Estimates for ideal, clean interfaces

hexagonal Be(0001) on top of hexagonal FeSn(0001) by ML-estimated r2SCAN+rVV10 -> ideal work of separation (W_sep) 3.58 J m⁻²
cubic Fe(110) on top of hexagonal Hf5Ge3(10-10) by ML-estimated r2SCAN+rVV10 -> ideal work of separation (W_sep) 4.25 J m⁻²
bcc K(100) on top of tetragonal Ca2ZnN2(001) by ML-estimated r2SCAN+rVV10 (remark: this method failed a lab check: work of separation) -> ideal work of separation (W_sep) 0.39 J m⁻²
tetragonal Sr2Nb5O9(001) on top of fcc Pt(111) by ML-estimated r2SCAN+rVV10 -> ideal work of separation (W_sep) 2.48 J m⁻²
AuCu3-type TmIn3(110) on top of cubic LaRh2(110) by ML-estimated r2SCAN+rVV10 -> ideal work of separation (W_sep) 3.11 J m⁻²
tetragonal TaP(001) on top of cubic Fe4N(110) by ML-estimated r2SCAN+rVV10 -> ideal work of separation (W_sep) 4.23 J m⁻²
hexagonal Hf(10-11) on top of rhombohedral Ni3Se2(11-20) by ML-estimated r2SCAN+rVV10 -> ideal work of separation (W_sep) 4.29 J m⁻²
Pd(001) on BN(110) (zinc blende structure) by ML-estimated r2SCAN+rVV10 (remark: this method failed its lab check) -> separation work 1.85 J m⁻²
tetragonal GeO2(110) on top of tetragonal InGaSb2(112) [zincblende (110)] by ML-estimated r2SCAN+rVV10 -> ideal work of separation (W_sep) 0.94 J m⁻²
R-3 Pd20Te7(01-12) on Pbam Bi2Al4O9(100) by ML-estimated r2SCAN+rVV10 (remark: this method failed a lab check: work of separation) -> ideal work of separation (W_sep) 0.97 J m⁻²
hexagonal NiSb(0001) on top of tetragonal MnF2(100) by ML-estimated r2SCAN+rVV10 (remark: this method failed a lab check: work of separation) -> ideal work of separation (W_sep) 0.86 J m⁻²
tetragonal ThOS(001) on top of rhombohedral CaMgC2O6(21-34) by ML-estimated r2SCAN+rVV10 -> ideal work of separation (W_sep) 0.66 J m⁻²
cubic YMg(111) on top of pyrite-type PdSb2(100) by ML-estimated r2SCAN+rVV10 -> ideal work of separation (W_sep) 2.76 J m⁻²
D03 Fe3Al(110) on top of CrB-type NiB(010) by ML-estimated r2SCAN+rVV10 -> ideal work of separation (W_sep) 3.83 J m⁻²
orthorhombic PtSi(011) on top of bcc Ta(110) by ML-estimated r2SCAN+rVV10 -> ideal work of separation (W_sep) 3.94 J m⁻²
TiSi2(010) (Cmcm) on top of orthorhombic NiGe(001) by ML-estimated r2SCAN+rVV10 -> ideal work of separation (W_sep) 2.9 J m⁻²